Estimates for ideal, clean interfaces

Formula; Theory; Remark; Interfacial work of separation [J/m^2]
Co(0001) on top of HfSi(210) (FeB structure); ML-r2SCAN+rVV10; this method has passed no lab check, and failed one on pairs that react; 3.79